Surrogate-model predictions

YPt<sub>2</sub>(100) deposited on SrF<sub>2</sub>(110) by ML-predicted r2SCAN+rVV10 (remark: this method failed a lab check: work of separation) => work per unit area to separate the interface into two free surfaces 1.16 J/m2